Estimates, from a fitted model

# ML-estimated bandgap [eV]; ML-estimated Young modulus [GPa]
Ce$_{0.97}$Gd$_{0.03}$O$_{2}$, 3.23 220
NaZnPS$_{4}$, 3.39 33
La$_{0.5}$Y$_{0.5}$PS$_{4}$, 3.13 50
Cd$_{0.71}$Hg$_{0.29}$Se, 0.95 43
Zn$_{0.2}$Mn$_{2.8}$O$_{4}$, 2.28 150
Sb$_{2}$S$_{0.02}$Se$_{2.98}$, 1.15 35
CsTbHg$_{0.02}$Zn$_{0.98}$Se$_{3}$ [Cmcm, no. 63], 2.48 41
Hf0.99Zr0.01PbO3, 3.51 170
BAsS, 1.74 90
Li$_{0.12}$ZnCu$_{1.88}$SnS$_{4}$, 1.48 75
Li$_{0.1}$Cs$_{0.9}$NbSe$_{2}$O$_{7}$, 3.98 54
Cs$_{2}$K$_{0.4}$Rb$_{0.6}$BiCl$_{6}$, 3.30 21
Ag2ZnGeS1.71Se2.29, 1.98 50
Al0.95Fe0.05O, 3.35 210
LiSmO2 [R-3m], 5.31 130
TlBiTe1.3S0.7, 0.17 47
AsAuBr, 1.59 31
Sr$_{6}$Nb$_{2}$V$_{2}$B$_{2}$O$_{19}$, 3.25 110
Bi$_{2}$SN$_{2}$O$_{11}$, 3.77 45
In$_{1.3}$Ni$_{1.13}$Se$_{1.87}$, 0.78 62
Rb2Ag2GeTe4 [C2/c], 1.26 23
CsSbHg, 0.48 31
TlLaSe$_{2}$, 1.88 51
KYZn4Se4S2, 2.50 59